Estimates for ideal, clean interfaces

[ML-estimated r2SCAN+rVV10] Cmcm TaB(010) on Pm-3m Sr3SnO(100): work of separation = 2.2 J/m²
[ML-estimated r2SCAN+rVV10] tetragonal PaAs2(001) on top of tetragonal WSi2(001): work of separation = 1.7 J/m²
[ML-estimated r2SCAN+rVV10] tetragonal Pd4S(110) on top of TiSi2(010) [Cmcm]: work of separation = 4.4 J/m²
[ML-estimated r2SCAN+rVV10] rhombohedral NiTiO3(0001) on top of orthorhombic ScAlO3(110): work of separation = 2.26 J/m²
[ML-estimated r2SCAN+rVV10] cubic BaO(100) on top of monoclinic Y2S3(10-1): work of separation = 0.83 J/m²
[ML-estimated r2SCAN+rVV10] tetragonal SnF4(001) on top of orthorhombic OsAs2(101): work of separation = 0.63 J/m²
[ML-estimated r2SCAN+rVV10] hexagonal Co(0001) on top of tetragonal MoSi2(001): work of separation = 3.95 J/m²
[ML-estimated r2SCAN+rVV10] cubic CdTe(111)B on top of orthorhombic SrSi6N8(010): work of separation = 0.7 J/m²
[ML-estimated r2SCAN+rVV10] fcc Cu(110) on top of FeB-type ZrGe(010): work of separation = 2.78 J/m²
[ML-estimated r2SCAN+rVV10] fcc Pt(110) on top of hexagonal Co(10-10): work of separation = 4.92 J/m²
[ML-estimated r2SCAN+rVV10] C15 YPt2(100) on top of tetragonal AlInP2(112) [zincblende (110)] (remark: this method failed a lab check: work of separation): work of separation = 2.16 J/m²
[ML-estimated r2SCAN+rVV10] β′-TaRu(110) on top of cubic HfC(100): work of separation = 3.75 J/m²